Machine-learning estimates, not calculations

LuIr2(111) [Fd-3m] on a MgMoN2(0001) [P63/mmc] substrate | surrogate r2SCAN+rVV10 (remark: this method failed a lab check: work of separation) | work per unit area to separate the interface into two free surfaces 2.52 J/m^2
I41/a BaWO4(001) on R-3m MgAl2Se4(0001) | surrogate r2SCAN+rVV10 | work per unit area to separate the interface into two free surfaces 0.25 J/m^2
BaF2(111) [Fm-3m] on a B(10-11) [R-3m] substrate | surrogate r2SCAN+rVV10 | work per unit area to separate the interface into two free surfaces 1.7 J/m^2
CoAl(110)/MoSi2(001) | surrogate r2SCAN+rVV10 (remark: this method has passed no lab check, and failed one on pairs that react) | reversible work per unit area to separate the interface into two free surfaces 3.83 J/m^2